Approximate values: calculated results with some random noise added.

The approximate DFT (r2SCAN) number for the interfacial segregation energy relative to bulk In0.5Ga0.5As of As- or P-site C at the In0.5Ga0.5As-on-InP(001) interface (0.72 × 10¹⁴ atoms per square centimeter) is 0.06 eV.
For gallium occupying germanium or silicon sites at the interface of silicon grown on (001)-oriented Si0.75Ge0.25 (1.66 × 10¹⁴ atoms per square centimeter) (remark: the alloy is an ordered stand-in), we find the approximate hybrid DFT (HSE06) energy change on moving the impurity from bulk silicon to the interface to be about -0.14 eV.
Density functional theory with approximate DFT (r2SCAN) puts the interfacial segregation energy relative to bulk Si0.75Ge0.25 for nitrogen occupying germanium or silicon sites at the interface of silicon grown on (001)-oriented Si0.75Ge0.25 (1.66 × 10¹⁴ atoms per square centimeter) (remark: another sort of site lies lower; the alloy is an ordered stand-in; a nearly equal site gives another shift) at 0.05 eV.
Using approximate hybrid DFT (HSE06), we find that the interfacial segregation energy relative to bulk GaSb for Al replacing Ga at the interface between InAs and the GaSb(001) substrate (1.33 × 10¹⁴ atoms per square centimeter) is about 0.07 eV.
